| compound | space group | case | method | result |
|---|---|---|---|---|
| Mg4Te3S | P-4m2 | - | an ML model of an independent-particle absorption spectrum (r2SCAN+rVV10, shifted to HSE06's gap) | Δn(589 nm) 0.0133 |
| Y3Rh2Ge3 | Cmcm | - | ML-DFT (r2SCAN) | 13 component of the elastic stiffness tensor in Voigt notation 67 GPa |
| Hf$_{2}$Cd$_{2}$Zn$_{3}$ | C2/m | - | ML-DFT (r2SCAN) | 33 component of the elastic stiffness tensor in Voigt notation 158 GPa |
| Cs$_{2}$Na$_{2}$HgP$_{2}$ | R$\bar{3}$m | - | ML-hybrid DFT (HSE06) | estimated spin-orbit-corrected direct band-gap energy 1.71 eV |
| SrNiOS | Cmc2$_{1}$ | at 300 K | ML-DFT (r2SCAN) | 4ph percentage of the scattering rate of heat-carrying modes 9.1 |
| SiGeB$_{3}$NO$_{6}$ | Cmc2$_{1}$ | - | ML-DFT (r2SCAN) | vibrational Helmholtz energy A$_{vib}$ at 600 K 51 meV/atom |
| BaV3O8 | C2 | - | ML-r2SCAN+U | estimated hydrostatic deformation potential of the gap (dE_g/dlnV) 0.86 eV |
| C$_{6}$H$_{10}$N$_{2}$Na$_{2}$O$_{10}$S$_{2}$Sr | P2$_{1}$/c | - | ML-r2SCAN+rVV10 | conduction-band density-of-states effective mass 7.5 m_e |
| La$_{2}$Pd$_{2}$Al | C2/m | - | ML-DFT (r2SCAN) | cohesive energy 4.73 eV atom⁻¹ |
| TbHf$_{3}$As$_{5}$ | P3m1 | - | ML-r2SCAN+rVV10 | D$_{calc}$ 9.3 g cm⁻³ |
| Mg8NiCo2 | Immm | - | ML-DFT (r2SCAN) | E-modulus 80 GPa |
| Y$_{2}$FrSe | R$\bar{3}$m | - | ML-DFT (r2SCAN) | mean interband ε″ (800–2500 nm) 18.5 |